Approximate values from a learned model

Crystal	Functional	Remark	Young modulus [GPa]
amorphous B2O3–Na2O–P2O5–Al2O3 (48 mol% B2O3, 28 mol% Na2O, 15 mol% P2O5, 9 mol% Al2O3)	ML-r2SCAN+rVV10	a learned potential made the glass	39.4